Output of a DFT surrogate for real and hypothetical materials

When a F vacancy defect (Vac_F) in tetragonal BaSr2GaO4F (space group No. 140) is calculated with ML-r2SCAN with HSE06 band edges (remark: further charges may be stable), the charge-state transition level (+/0) referenced to the VBM is 3.64 eV.

We ran ML-r2SCAN with HSE06 band edges on Al on Zn's site in LaCuZnP2 (space group Pca21) (remark: further charges may be stable) and found that its charge-state transition level (+/0) referenced to the VBM is 0.48 eV.

When a vanadium atom occupying a Hf lattice site in tetragonal Hf3GeO8 (space group No. 121) is calculated with ML-HSE (remark: further charges may be stable), the charge-state transition level (+/0) referenced to the VBM is 2.00 eV.

We ran ML-r2SCAN with HSE06 band edges on the Li interstitial (Li_i) in monoclinic AlNbO4 (space group No. 12) (remark: further charges may be stable) and found that its charge-state transition level (+/0) referenced to the VBM is 4.38 eV.

We ran ML-HSE on a C interstitial (C_i) in rhombohedral Li2Zn(CO3)2 (space group No. 148) (remark: further charges may be stable) and found that its charge-state transition level (+/0) referenced to the VBM is 3.28 eV.

We ran ML-r2SCAN with HSE06 band edges on a F atom occupying a S lattice site (F_S) in trigonal Li2SnS2 (space group No. 164) (remark: further charges may be stable) and found that its charge-state transition level (+/0) referenced to the VBM is 1.59 eV.

When Cl on O's site in BaZrSi2O7 (space group P21/c) is calculated with ML-r2SCAN with HSE06 band edges (remark: further charges may be stable), the charge-state transition level (+/0) referenced to the VBM is 5.15 eV.

When a La atom occupying a Cd lattice site (La_Cd) in orthorhombic Cu2CdGeSe2S2 (space group No. 42) is calculated with ML-r2SCAN with HSE06 band edges (remark: further charges may be stable), the charge-state transition level (+/0) referenced to the VBM is 1.22 eV.